These calculated values have been blurred a little, so none is exact

compound	case	theory	remark	result
4H-SiC	Ge_Si substitutional defect adjacent to one Si atom in place of a host C atom	approximate HSE06	Ge_Si–Si_C(0) can rearrange into a lower defect	energy released by the reaction Ge_Si(0) + Si_C(0) → Ge_Si–Si_C(0) 0.19 eV
monoclinic HfO2	Sr at a site normally held by Hf and substitutional C on the O site on neighbouring sites	approximate HSE06	-	complex binding energy for total charge -2 0.62 eV
cubic GaAs	Cu_Ga-Se_As pair	approximate HSE06	-	equilibrium binding energy at the conduction band's bottom 0.79 eV
GaN	-3 state of In_Ga bound to a nearest-neighbour Ga vacancy, wurtzite	approximate r2SCAN	-	activation energy for migration (within the (0 0 1) plane) 2.24 eV
BN	N-site F with an adjacent N vacancy carrying total charge +3, zinc-blende	approximate r2SCAN	The guest and the vacancy have formal charges of one sign, so they may repel, and be kept together only by the definition	long-range migration barrier (in all three dimensions) 6.51 eV
alpha-quartz SiO2	Mg_Si-F_i complex	approximate HSE06	Mg_Si–F_i(-3) may not be converged; Mg_Si–F_i can rearrange into a lower defect	-2/-3 transition level relative to the CBM (downward) 3.03 eV
corundum (Al2O3)	single Al vacancy next to Ga occupying one Al site	approximate HSE06	Ga_Al–v_Al(+2) can rearrange into a lower defect; Ga_Al–v_Al(+1) can rearrange into a lower defect; Ga_Al–v_Al can rearrange into a lower defect	ε(+2/+1) − E_V 0.66 eV
silicon	N_Si-S_Si pair	approximate HSE06	-	binding energy of the complex formed via N_Si(0) + S_Si(+1) → N_Si–S_Si(+1) 2.62 eV